These calculated values have been blurred a little, so none is exact.

Approximate r2SCAN puts the partition energy ΔE_part (Si₀.₅Ge₀.₅ − Ge) for substitutional In on Ge or Si sites at the Si₀.₅Ge₀.₅/Ge(001) interface (areal density 1.55 × 10¹⁴ cm⁻²) (remark: the alloy is an ordered stand-in) at 0.3 eV.
For the impurity energy difference (In₀.₅Al₀.₅P bulk minus In₀.₅Ga₀.₅P bulk) for Te in place of P at the interface of In0.5Al0.5P on In0.5Ga0.5P(001) (1.55×10¹⁴ per cm²), the approximate HSE06 value is about 0.19 eV.
The table lists the approximate r2SCAN partition energy ΔE_part (Si₀.₅Ge₀.₅ − Si) for an interfacial Be_Ge or Be_Si defect in the Si₀.₅Ge₀.₅/Si(111) heterostructure (areal density 1.95 × 10¹⁴ cm⁻²) (remark: the alloy is an ordered stand-in) as -0.70 eV.
With exchange and correlation described by approximate HSE06, the dopant energy in bulk Si relative to bulk Si₀.₇₅Ge₀.₂₅ for nitrogen occupying germanium or silicon sites at the interface of silicon grown on (001)-oriented Si₀.₇₅Ge₀.₂₅ (areal density 1.66 × 10¹⁴ cm⁻²) (remark: another sort of site lies lower; the alloy is an ordered stand-in; a nearly equal site gives another shift) is about 0.1 eV.
Result for H_i at the GaAs/Ge(001) heterointerface (areal density 1.55 × 10¹⁴ cm⁻²) (remark: another sort of site lies lower), approximate HSE06 level, partition energy ΔE_part (GaAs − Ge): about 0.30 eV.
The approximate HSE06 data give the partition energy ΔE_part (Si₀.₅Ge₀.₅ − Ge) for substitutional Se on Ge or Si sites at the Si₀.₅Ge₀.₅/Ge(001) interface (areal density 1.55 × 10¹⁴ cm⁻²) (remark: the alloy is an ordered stand-in) as -0.20 eV.
The value we adopt for the approximate r2SCAN partition energy ΔE_part (Si₀.₇₅Ge₀.₂₅ − Si) of Li as an interstitial at the interface of Si0.75Ge0.25 on Si(110) (1.19×10¹⁴ per cm²) (remark: the alloy is an ordered stand-in) is about -0.14 eV.
The predicted partitioning energy (bulk Ge minus bulk Si) for the F interstitial at the interface between Ge and the Si(111) substrate (areal density 1.95 × 10¹⁴ cm⁻²) (remark: another sort of site lies lower), using approximate HSE06, is 0.2 eV.
The entry for boron incorporated on aluminum, gallium or indium sites at the interface between In₀.₅Al₀.₅P and the In₀.₅Ga₀.₅P(001) substrate (areal density 1.55 × 10¹⁴ cm⁻²) records the approximate HSE06 impurity energy difference (In₀.₅Al₀.₅P bulk minus In₀.₅Ga₀.₅P bulk) as 0.14 eV.
In the approximate HSE06 description of Bi incorporated on the As sublattice at the Al₀.₅Ga₀.₅As-on-GaAs(001) interface (areal density 1.56 × 10¹⁴ cm⁻²), the impurity energy difference (Al₀.₅Ga₀.₅As bulk minus GaAs bulk) is about 0.10 eV.
The entry for O_i at the Si₀.₇₅Ge₀.₂₅/Si(110) heterointerface (areal density 1.19 × 10¹⁴ cm⁻²) (remark: the alloy is an ordered stand-in) records the approximate HSE06 partition energy ΔE_part (Si₀.₇₅Ge₀.₂₅ − Si) as 0.0 eV.
In the case of the Te-for-As or Te-for-P substitution at the heterointerface of In₀.₅Ga₀.₅P on (001)-oriented GaAs (areal density 1.56 × 10¹⁴ cm⁻²), the impurity energy difference (In₀.₅Ga₀.₅P bulk minus GaAs bulk) from approximate r2SCAN is about -0.12 eV.
